Estimates, from a fitted model

compound | ML-estimated Young modulus [GPa]
Sc$_2$Si$_2$S$_7$ | 65
Pb$_3$Ir$_8$Ni$_{11}$ | 192
EuCo$_{0.25}$Ni$_{1.75}$As$_2$ | 97
Sn5Ni4Ir | 148
olivine NiLiAsO$_4$ | 137
Nd2Ge2O7 | 148
P6/mmm Ta$_{0.3}$Ti$_{0.7}$B$_{1.97}$ | 604
Cr$_2$Ga$_{20}$Gd | 97
Im$\bar{3}$ Ba$_{0.92}$Ni$_4$Sb$_{3.08}$Sn$_{8.92}$ | 107
Ce$_{0.18}$Nd$_{0.82}$B$_6$ | 266
Pm$\bar{3}$m Ti$_3$CN | 313
Ga$_4$MgSe$_7$ | 54
TiO$_{0.3168}$Rh$_{0.0132}$N$_{0.58}$ | 355
R3m SnGe$_3$Se$_4$ | 40.9
Ce$_3$Si$_2$ | 77
Zr$_6$SiC$_4$I | 243
Ti$_6$B$_5$ | 399
C2/m ZnSi | 118
Sc$_{12}$Ce$_3$GeC$_{11}$ | 150
Ru$_5$B$_6$ | 428
Zr$_2$Hf$_3$C$_3$N$_2$ | 440
YB2Ga2 | 188
Fe$_2$Ti$_4$Eu$_4$O$_{17}$ | 202
Zr$_6$SrN$_8$ | 302